{"formula": "InNbAcO3N", "sg": "P3", "xc": "ML-HSE06 hybrid DFT", "estimated E_g (direct) [eV]": 2.20}
{"formula": "Mo3NiP4", "sg": "Pm, #6", "xc": "ML-r2SCAN meta-GGA", "Weiss temperature [K]": 64}
{"formula": "Co2VO5", "sg": "Cc, #9", "xc": "ML-r²SCAN+U", "κ_L,min [W/m-K]": 1.82}
{"formula": "RuSe2 (ruthenium diselenide)", "sg": "Pnnm, #58", "case": "for T = 300 K", "xc": "ML-r2SCAN meta-GGA", "100 × κ_C/(κ_P + κ_C)": 0.2}
{"formula": "Co3RhPt", "sg": "Cmcm, #63", "xc": "ML-r2SCAN meta-GGA", "average volume per atom [A^3/atom]": 12.6}
{"formula": "Sr4Mg3F14", "sg": "P-62m, #189", "xc": "ML-r2SCAN meta-GGA", "highest infrared intensity among the vibrational modes [km/mol]": 880}
{"formula": "Sr2ZrGeO6", "sg": "Ima2, #46", "case": "for T = 300 K", "xc": "ML-r²SCAN+rVV10", "lattice thermal diffusivity α_L [mm²/s]": 1.26}
{"formula": "Y2Ni4ZnGa3", "sg": "P-4m2, #115", "xc": "ML-r2SCAN meta-GGA", "volume-normalized absorption cross section of a small nanosphere in water (400–700 nm) [μm²/μm³]": 23.6}